Surrogate-model predictions (not first-principles results).

ML-r2SCAN meta-GGA run on NdAl4Zn4Sb2Ir3 (P3m1) finished: absorptive part ε_2 of the interband dielectric function averaged from 800 to 2500 nm = 22.1
ML-r2SCAN meta-GGA run on Mg12Sn3Bi (Pmmm) finished: absorptive part ε_2 of the interband dielectric function averaged from 800 to 2500 nm = 31.1